# Estimates from a network trained on simulations for real and hypothetical materials (not first-principles results)

Ag3AsS4 in P4/n, tetragonal, temperature: 300 | ML-r2SCAN | mean κ_lat at 300 K with no phonon–isotope scattering (r2SCAN phonon BTE): 0.37 W/m·K
(001)-oriented GaBeNi8Mg18P8Te12 surface in Pm, monoclinic | ML-RPBE | adsorption energy of atomic hydrogen at the GGA-RPBE level: -0.22 eV
NbN (100)/WSi2N4 monolayer contact | ML-r2SCAN+rVV10 with HSE06 band edges (remark: this method failed a lab check) | E_c − E_F at the interface: 0.07 eV
HfGa2O5 in I4_1/amd, tetragonal | ML-r2SCAN | shear modulus G: 69 GPa